AlN (Fm-3m), C on N's site by ML-r2SCAN with HSE06 band edges (remark: further charges may be stable) → transition level above valence band (0/-1) 0.9 eV
ordered Ge0.25Si0.75 (No. 115), Ga replacing Ge (Ga_Ge) by ML-r2SCAN with HSE06 band edges (remark: further charges may be stable) → transition level above valence band (0/-1) 0.0 eV
SnZn2SiAs4 (No. 82), Zn antisite on the Sn site (Zn_Sn) by ML-r2SCAN with HSE06 band edges (remark: further charges may be stable) → transition level above valence band (0/-1) 0.0 eV
Ta2Pd3Se8 (Pbam), Pd on Ta's site by ML-r2SCAN with HSE06 band edges (remark: further charges may be stable) → transition level above valence band (0/-1) 0.8 eV
SnMgAsP (No. 24), C replacing P (C_P) by ML-r2SCAN+rVV10 with HSE06 band edges (remark: further charges may be stable) → transition level above valence band (0/-1) 0.1 eV
AlScLa2O6 (No. 14), Mg replacing La (Mg_La) by ML-r2SCAN with HSE06 band edges (remark: further charges may be stable) → transition level above valence band (0/-1) 0.8 eV
CsTlSe2H2 (No. 87), Se monovacancy (V_Se) by ML-HSE06 hybrid DFT (remark: further charges may be stable) → transition level above valence band (0/-1) 2.2 eV
CdAg2GeS4 (No. 82), Al replacing Ge (Al_Ge) by ML-r2SCAN with HSE06 band edges (remark: further charges may be stable) → transition level above valence band (0/-1) 0.1 eV
RaGa2Ge2Bi4O14 (Pmn21), K on Ra's site by ML-HSE06 hybrid DFT (remark: further charges may be stable) → transition level above valence band (0/-1) 0.4 eV
LuIn9As6P4 (P-1), P vacancy by ML-r2SCAN+rVV10 with HSE06 band edges (remark: further charges may be stable) → transition level above valence band (0/-1) 0.7 eV
Ga2Te3 (No. 9), Cu replacing Ga (Cu_Ga) by ML-HSE06 hybrid DFT (remark: further charges may be stable) → transition level above valence band (0/-1) 0.1 eV
CsGaP2 (Cmme), Sr on Cs's site by ML-r2SCAN+rVV10 with HSE06 band edges (remark: further charges may be stable) → transition level above valence band (0/-1) 1.5 eV